Estimates, from a fitted model

For each compound: ML-estimated average volume per atom [Å³ per atom]; ML-estimated formation energy [eV/atom]
UCl4O12 15.79 -0.59
U7Ir3 21.0 -0.39
NaUClO<sub>3</sub> 17.42 -2.8
NpSn<sub>3</sub>Rh 22.7 -0.54
UH6Cl2O5 13.06 -1.5
PuTb3 29.9 -0.07
Li<sub>4</sub>PuP<sub>2</sub>CO<sub>7</sub> 11.18 -2.5
N<sub>4</sub>U<sub>0.9</sub>Ge<sub>0.1</sub>O<sub>2</sub> 15.88 -0.9
KThO4 15.81 -2.5
K<sub>4</sub>BaGd<sub>0.06</sub>U<sub>2.94</sub>O<sub>12</sub> 16.75 -3.1
ThLiPO 17.01 -2.4
UNa<sub>2</sub>MoO<sub>12</sub>Cl<sub>2</sub> 15.01 -1.4
PH<sub>6</sub>AuC<sub>2</sub>U<sub>2</sub>O<sub>2</sub> 12.05 -0.9
Th<sub>2</sub>HC<sub>3</sub>Br<sub>3</sub> 21.3 -1.1
KNpCO5 (Pmn21) 15.16 -2.5
ThAl<sub>3</sub>Pd<sub>2</sub> 18.14 -0.8
USnS 23.0 -1.2
VNpH<sub>5</sub>BrC<sub>5</sub>O 12.80 -0.54
Sr<sub>2</sub>AmO<sub>5</sub> 15.19 -2.9
NpErCl3 26.1 -2.3
Rb<sub>2</sub>PoI<sub>6</sub> 44.5 -0.9
UAlSe<sub>3</sub> 25.1 -1.4
Ho3Th3Sc5Si3O24 12.80 -3.8
Y2CuTh2S2O14 13.46 -2.9